Values estimated by a neural network for known or invented materials (not calculations).

According to ML-r²SCAN+U and HSE06, TlCr(SO4)2 in #147 has a band strength A of the most intense IR absorption of 4638 km/mol.

According to ML-DFT (r2SCAN), TaTeO4 in #33 has a band strength A of the most intense IR absorption of 1181 km/mol.

According to ML-r²SCAN and HSE06, CaGeIrO6 in P312 has a band strength A of the most intense IR absorption of 4048 km/mol.

According to ML-DFT (r2SCAN), LaBiO3 in #15 has a band strength A of the most intense IR absorption of 752 km/mol.

According to ML-r²SCAN+U and HSE06, FeTa3(VO4)6 in R3 has a band strength A of the most intense IR absorption of 13139 km/mol.

At the ML-r²SCAN+rVV10 and r²SCAN level, rubidium hexabromotellurate in #225 shows a band strength A of the most intense IR absorption of 841 km/mol.

According to ML-r²SCAN+U and HSE06, GaTa3(PO4)6 in #146 has a band strength A of the most intense IR absorption of 10556 km/mol.

At the ML-DFT (r2SCAN) level, silver iodate in #146 shows a band strength A of the most intense IR absorption of 1125 km/mol.

At the ML-DFT (r2SCAN) level, SrLa2O4 in #63 shows a band strength A of the most intense IR absorption of 1925 km/mol.

According to ML-r²SCAN+U and HSE06, Ga2MoF9 in #166 has a band strength A of the most intense IR absorption of 1502 km/mol.

According to ML-r²SCAN+U and HSE06, Sr2TaVO6 in #87 has a band strength A of the most intense IR absorption of 3752 km/mol.

At the ML-DFT (r2SCAN) level, La2Fe2SnS8 in #36 shows a band strength A of the most intense IR absorption of 755 km/mol.

At the ML-r²SCAN+U level, Sr4MgO6 in #167 shows a band strength A of the most intense IR absorption of 1381 km/mol.

At the ML-r²SCAN+rVV10 and r²SCAN level, AsPS4 in #16 shows a band strength A of the most intense IR absorption of 623 km/mol.

According to ML-r²SCAN+U and HSE06, Bi2CuCoO6 in #146 has a band strength A of the most intense IR absorption of 2270 km/mol.

According to ML-r²SCAN+U and HSE06, Mn2TlInOF11 in #81 has a band strength A of the most intense IR absorption of 1106 km/mol.